| crystal | symmetry | functional | remark | result |
|---|---|---|---|---|
| ScPS$_{4}$ bilayer | - | ML-r²SCAN+rVV10 | this method failed a lab check | work of separation 0.229 J/m² |
| Fm-3m Cu(110) on C2/c SrGa4O7(110) | - | ML-r²SCAN+rVV10 with HSE06 band edges | this method failed a lab check | electron barrier 0.97 eV |
| hexagonal neodymium(0001) on rhombohedral Sr$_{3}$P$_{2}$O$_{8}$(01$\bar{1}$2), fit 2 | - | ML-r²SCAN+rVV10 | this method failed a lab check | work of separation 0.89 J/m² |
| a-Ni$_{52}$Co$_{17}$P$_{31}$ (at.%) | - | ML-r2SCAN | a learned potential made the glass; the modulus is about 15% above a fully relaxed glass's | Young's modulus 134 GPa |
| monolayer WSSe (Se side down) on AuIn2(111) | - | ML-r²SCAN+rVV10 with HSE06 band edges | this method failed a lab check | electron barrier 0.87 eV |
| non-crystalline (MgO)$_{0.514}$(ZnO)$_{0.369}$(La$_{2}$O$_{3}$)$_{0.117}$ | - | ML-r²SCAN+rVV10 | a learned potential made the glass | formation energy -2.62 eV/atom |
| Ir2PdGe | I4/mcm | ML-r2SCAN | - | formation energy -0.10 eV/atom |
| film of orthorhombic disilicon dinitride oxide (110) on orthorhombic BaB$_{2}$Se$_{6}$(001) | - | ML-r²SCAN+rVV10 with HSE06 band edges | - | valence offset (film less substrate) -0.99 eV |